# Estimates from a network trained on simulations for materials that may not exist

1. triclinic Mo2Sb2O11 (P-1), (101)-oriented surface: ML-r²SCAN surface energy 0.68 J/m²